Machine-learning estimates, not calculations

With ML-estimated HSE, we obtain for Sc on Hf's site next to Ta on Hf's site in monoclinic HfO2 (P21/c) (remark: shallow levels aren't counted) a (+1/0) defect level above the top of the valence band of 0.34 eV.

Calculations on the vacancy-Li pair (v_Se–Li_i) in 2H-tungsten(IV) selenide with ML-predicted HSE (remark: shallow levels aren't counted) yield a (0/-1) defect level above the top of the valence band of 1.39 eV.

With ML-predicted HSE, we obtain for the Mo-Cl pair (Mo_B–Cl_i) in c-boron nitride (remark: shallow levels aren't counted) a (+4/+3) defect level above the top of the valence band of 0.35 eV.

With ML-predicted HSE, we obtain for the B-Si pair (B_Cd–Si_Te) in cadmium(II) telluride (remark: shallow levels aren't counted) a (+1/-1) defect level above the top of the valence band of 0.44 eV.

Calculations on the Cl-Fe pair (Cl_O–Fe_i) in hexagonal lanthanum sesquioxide with ML-estimated HSE (remark: shallow levels aren't counted) yield a (+4/+3) defect level above the top of the valence band of 1.49 eV.

Calculations on the Al-O pair (Al_Ga–O_P) in gallium monophosphide with ML-HSE (remark: shallow levels aren't counted) yield a (+1/-1) defect level above the top of the valence band of 1.36 eV.

Calculations on the Hf-Nb pair (Hf_Si–Nb_Si) in sinoite (disilicon dinitride oxide) with estimated HSE (remark: shallow levels aren't counted) yield a (-2/-3) defect level above the top of the valence band of 6.46 eV.

Calculations on the Al-Se pair (Al_C–Se_C) in 3C-carborundum with estimated HSE (remark: shallow levels aren't counted) yield a (+3/+2) defect level above the top of the valence band of 0.25 eV.

With ML-predicted HSE, we obtain for the Be-Li pair (Be_Al–Li_Al) in corundum (aluminum(III) oxide) (remark: shallow levels aren't counted) a (+2/+1) defect level above the top of the valence band of 0.36 eV.

With ML-estimated HSE, we obtain for the vacancy-Li pair (v_O–Li_i) in beta-gallium sesquioxide (No. 12) (remark: shallow levels aren't counted) a (+3/+1) defect level above the top of the valence band of 2.39 eV.

Calculations on the S-Ti pair (S_O–Ti_Zr) in monoclinic zirconium(IV) oxide (No. 14) with ML-estimated HSE (remark: shallow levels aren't counted) yield a (+6/+4) defect level above the top of the valence band of 0.86 eV.

With ML-predicted HSE, we obtain for K on Al's site next to interstitial Al in wurtzite AlN (P63mc) (remark: shallow levels aren't counted) a (+1/0) defect level above the top of the valence band of 4.57 eV.

Calculations on the In-Si pair (In_Sn–Si_Sn) in rutile tin(IV) oxide with surrogate HSE (remark: shallow levels aren't counted) yield a (+1/0) defect level above the top of the valence band of 0.4 eV.

With ML-predicted HSE, we obtain for the Ta-Na pair (Ta_Ti–Na_i) in rutile titanium(IV) oxide (No. 136) (remark: shallow levels aren't counted) a (+2/+1) defect level above the top of the valence band of 3.16 eV.

With ML-HSE, we obtain for interstitial Cu next to interstitial Fe in diamond cubic Si (Fd-3m) (remark: shallow levels aren't counted) a (+2/+1) defect level above the top of the valence band of 0.29 eV.

Calculations on C on Ge's site next to interstitial N in α-quartz GeO2 (P3121) with ML-predicted HSE (remark: shallow levels aren't counted) yield a (+1/0) defect level above the top of the valence band of 2.95 eV.

Calculations on a defect pair of the oxygen vacancy and substitutional boron on the zinc site in B4 OZn with surrogate HSE (remark: shallow levels aren't counted) yield a (+3/+1) defect level above the top of the valence band of 1.71 eV.

Calculations on the Be-F pair (Be_W–F_i) in 2H-tungsten(IV) sulfide with ML-estimated HSE (remark: shallow levels aren't counted) yield a (-1/-2) defect level above the top of the valence band of 0.91 eV.

Calculations on the I-Ti pair (I_O–Ti_Si) in hafnon (hafnium(IV) silicate) with ML-HSE (remark: shallow levels aren't counted) yield a (+5/+4) defect level above the top of the valence band of 0.01 eV.

Calculations on the Y-H pair (Y_Ga–H_i) in gallium mononitride with estimated HSE (remark: shallow levels aren't counted) yield a (+1/-1) defect level above the top of the valence band of 2.83 eV.

With surrogate HSE, we obtain for P on O's site next to interstitial Cu in ceria (CeO2) (Fm-3m) (remark: shallow levels aren't counted) a (+8/+6) defect level above the top of the valence band of 1.1 eV.

With ML-predicted HSE, we obtain for the C-P pair (C_O–P_Mg) in magnesium monoxide (remark: shallow levels aren't counted) a (-1/-3) defect level above the top of the valence band of 6.41 eV.

With surrogate HSE, we obtain for the S-F pair (S_C–F_i) in carbon (No. 227) (remark: shallow levels aren't counted) a (+1/0) defect level above the top of the valence band of 3.38 eV.

Calculations on As on Si's site next to interstitial K in alpha-quartz SiO2 (P3221) with ML-estimated HSE (remark: shallow levels aren't counted) yield a (0/-2) defect level above the top of the valence band of 7.1 eV.

With ML-predicted HSE, we obtain for the vacancy-K pair (v_Si–K_i) in beta-trisilicon tetranitride (No. 176) (remark: shallow levels aren't counted) a (+1/0) defect level above the top of the valence band of 0.05 eV.

Calculations on a defect pair of the arsenic vacancy and substitutional bromine on the arsenic site in zinc-blende AlAs with ML-HSE (remark: shallow levels aren't counted) yield a (+3/+1) defect level above the top of the valence band of 0.56 eV.

With estimated HSE, we obtain for the Si-H pair (Si_O–H_i) in indium gallium zinc oxide (No. 10) (chemically ordered alloy) (remark: shallow levels aren't counted) a (+7/+5) defect level above the top of the valence band of 0.81 eV.

Calculations on the F-K pair (F_O–K_i) in bixbyite yttrium sesquioxide with ML-estimated HSE (remark: shallow levels aren't counted) yield a (+2/0) defect level above the top of the valence band of 4.65 eV.

With ML-HSE, we obtain for La on Zr's site next to a vacancy of Zr in HfZrO4 (Pc) (an ordered alloy) (remark: shallow levels aren't counted) a (-2/-3) defect level above the top of the valence band of 1.88 eV.